{"compound": "film of ScNiSi on Si (001), with interfacial Te", "method": "ML-r2SCAN with HSE06 band edges", "remark": "this method failed a lab check", "ΦBp [eV]": 0.9}
{"compound": "ScH2 on InP(001)", "method": "ML-r2SCAN with HSE06 band edges", "remark": "this method failed a lab check", "ΦBp [eV]": 1.2}
{"compound": "film of Pt2Ga3 on α-Ga2O3 (11-20)", "method": "ML-r2SCAN with HSE06 band edges", "remark": "this method failed a lab check", "ΦBp [eV]": 3.8}
{"compound": "film of TiRu on CdTe (001)", "method": "ML-r2SCAN with HSE06 band edges", "remark": "this method failed a lab check", "ΦBp [eV]": 0.8}
{"compound": "film of RuSb on AlGaSb2 (001)", "method": "ML-r2SCAN with HSE06 band edges", "remark": "this method failed a lab check", "ΦBp [eV]": 0.3}
{"compound": "ScRh on Ga2AsP(110)", "method": "ML-r2SCAN with HSE06 band edges", "remark": "this method failed a lab check", "ΦBp [eV]": 0.9}
{"compound": "film of Nb4N5 on InGaP2 (110)", "method": "ML-r2SCAN with HSE06 band edges", "remark": "this method failed a lab check", "ΦBp [eV]": 0.9}
{"compound": "film of AuZn on Si (110), with interfacial Ag", "method": "ML-r2SCAN with HSE06 band edges", "remark": "this method failed a lab check", "ΦBp [eV]": 0.4}